Rough figures, taken from calculations and perturbed at random

Q: What does approximate HSE06 give for a vacancy left by a missing Ge atom with substitutional P on the Ge site as its nearest neighbour in quartz-type GeO2 (remark: P_Ge–v_Ge can rearrange into a lower defect; v_Ge can rearrange into a lower defect)?
A: The binding energy (positive if they attract) (P_Ge(+1) + v_Ge(-2) → P_Ge–v_Ge(-1)) is 2.19 eV.

Q: What does approximate HSE06 give for the H_i-H_i pair in zinc-blende SiGe (an ordered alloy)?
A: The fixed-charge binding energy (q = 0) is 1.76 eV.

Q: What does approximate HSE06 give for an extra Cu atom between lattice sites paired with one Mg atom in place of a host Hf atom at nearest-neighbour distance in baddeleyite-type HfO2?
A: The 0/-1 thermodynamic level (from VBM) is 3.23 eV.

Q: What does approximate HSE06 give for the interstitial C atom with charge -2 in AlAs in F-43m (zinc-blende)?
A: The diffusion barrier (in all three dimensions) is 0.48 eV.

Task: estimate the approximate HSE06 result for a vacant Al site beside Hf in place of one Al atom in α-Al2O3.
Answer: +2/+1 ionization level above the VBM 0.32 eV

Task: estimate the approximate HSE06 result for Hf on Zr's site next to Si on Zr's site in monoclinic ZrO2.
Answer: fixed-charge binding energy for Hf_Zr(0) + Si_Zr(0) → Hf_Zr–Si_Zr(0) 0.59 eV

Task: estimate the approximate r2SCAN result for Ca interstitial [+2] in Ge (diamond-cubic).
Answer: migration barrier (in all three dimensions) 1.7 eV

Q: What does approximate HSE06 give for a vacancy on the Si site next to an O interstitial in β-Si3N4 (remark: v_Si–O_i(+2) can rearrange into a lower defect; v_Si–O_i can rearrange into a lower defect)?
A: The location of ε(+3/+2) above the valence band edge is 0.22 eV.

Q: What does approximate HSE06 give for In on Ga's site next to Zn on Ga's site in beta-Ga2O3?
A: The ε(+1/0) referenced to the valence band edge is 1.29 eV.

Task: estimate the approximate HSE06 result for As in place of one Si atom paired with Ge at a Si site in diamond cubic Si in Fd-3m.
Answer: reaction energy gain for As_Si(+1) + Ge_Si(0) → As_Si–Ge_Si(+1) -0.17 eV

Q: What does approximate r2SCAN give for interstitial Mn with charge 0 in BN in F-43m (zinc-blende, unpaired electrons: 1) (remark: If the spin changes on the way, to 3 unpaired electrons, the barrier in r2SCAN could be as low as 1.60 eV; If the spin changes on the way, to 3 unpaired electrons, the barrier in HSE06 could be as low as 1.38 eV)?
A: The diffusion barrier (in all three dimensions) is 1.75 eV.

Task: estimate the approximate r2SCAN result for mobile interstitial Zr in charge state +1 in zinc-blende GaP (unpaired electrons: 3) (remark: If the spin changes on the way, to 1 unpaired electrons, the barrier in r2SCAN could be as low as 1.49 eV; If the spin changes on the way, to 1 unpaired electrons, the barrier in HSE06 could be as low as 1.59 eV).
Answer: migration enthalpy (in all three dimensions) 2.26 eV